Neural-network predictions (not first-principles results).

* SrMg(100) on top of AlGaN$_2$(010) [wurtzite (10-10)]: ML-r²SCAN+rVV10 with HSE06 band edges (remark: this method failed a lab check) Φ$_{Bn}$ 1.97 eV
* amorphous Zr28In24Sb13Te35: ML-r²SCAN+rVV10 (remark: a learned potential made the glass) material density 6.24 g/cm^3
* strontium fluoride (110)/strontium titanate (100) junction: ML-r²SCAN+rVV10 (remark: this method failed a lab check) work of separation per unit area 1.07 J/m^2
* PuLi$_2$Cs$_3$Br$_9$ in P-3m1: ML-r²SCAN+rVV10 hole effective mass m$_h$* 2.34 m₀
* Hf(0001) on SnO2(100) (rutile structure): ML-r²SCAN+rVV10 with HSE06 band edges Φ$_{Bn}$ -0.42 eV
* ordered ScAl$_{0.5}$In$_{0.5}$Se$_{1.5}$S$_{1.5}$ in Pmm2: ML-DFT-HSE06 predicted bandgap 2.25 eV
* AgHSN$_4$·H$_2$N(001) slab in Cc: ML-r²SCAN+rVV10 γ$_{surf}$ 0.31 J/m^2
* Pb$_3$P$_4$O$_{13}$ in P-1: ML-r²SCAN+rVV10 shear modulus 27.4 GPa
* Pnma PtGe(101) on C2/c Ta2O5(100): ML-r²SCAN+rVV10 (remark: this method failed a lab check) work of separation per unit area 0.78 J/m^2
* Zn$_2$Nb(10-11) slab in P6/mmm: ML-DFT-r2SCAN γ$_{surf}$ 2.02 J/m^2
* monoclinic Li2 Mn1 S4 Sn1 in Pc, monoclinic: ML-r²SCAN and HSE06 high-frequency dielectric constant ε$_∞$ 4.40
* Na$_3$K$_2$B$_3$(110) slab in I4/mmm: ML-DFT-r2SCAN r2SCAN-calculated adsorption energy E$_{ads}$ for OOH 2.11 eV